{"compound": "RbSbS2", "space_group": "P-1", "system": "Te on Sb's site, in the growth that favours it most", "method": "ML-r2SCAN+rVV10 with HSE06 band edges", "remark": "further charges may be stable", "midgap formation energy [eV]": 0.67}
{"compound": "Aurivillius-phase calcium bismuth tantalate", "space_group": "Cmc21", "system": "point defect C_O, under the most favorable growth conditions for the defect", "method": "ML-r2SCAN with HSE06 band edges", "remark": "further charges may be stable", "midgap formation energy [eV]": 4.38}